Estimates, from a fitted model

For each compound: ML-estimated total thermal conductivity [W m⁻¹ K⁻¹]; ML-estimated compression modulus [GPa]; ML-estimated coefficient of linear thermal expansion [×10⁻⁶ K⁻¹]; ML-estimated Debye temperature [K]
Ta6Cu5: 23.2 195 8.6 322
LaGdO3: 2.12 135 10.1 384
In3Fe5O12: 8.3 182 7.6 503
KTbCdTe3: 0.83 22.5 20.4 153
BiGa2Se4: 1.03 26.7 14.0 192
Ho1.95Ni0.05O3: 6.8 155 8.5 399
hexagonal Mg0.1Zn0.9Se (P63mc): 4.53 63 7.8 269
Cr2Pt6Ni: 23.3 235 10.5 298
orthorhombic TcI3 (Pmmn): 1.17 12.5 30.3 114
Ba3InSb3: 0.77 30.1 15.6 173
BaNa2GeTe4: 0.82 21.4 25.0 154
TmCoGe2SbAs2: 4.05 82 12.4 288
SrLiCl3: 1.16 33.6 33.6 277
monoclinic NaGd(WO4)2 (C2/c): 2.94 109 11.9 324
GaK3O3: 1.91 45.9 21.8 311
RbPrO2: 2.57 75 13.2 320
CsAgBrCl: 0.291 19.1 33.1 125
Mg16Si3Sn7: 2.98 45.2 16.1 357
Li0.72Ag0.28InS2: 1.94 50 13.1 262
Si0.88Ga0.12: 18.2 89 4.2 525
Mg2BeBi2: 3.02 43.0 15.7 200
Sr2Ge3SbI6Br: 0.341 21.7 24.5 149
hexagonal LiK2As (P63/mmc): 1.73 18.9 32.8 237
B4Ir: 30.2 276 6.4 557